Within ML-r2SCAN, VPd₇Zn₇KF₄₈ in P1, #1 is found to have a maximum TSM electromechanical coupling k² of 0.9 %.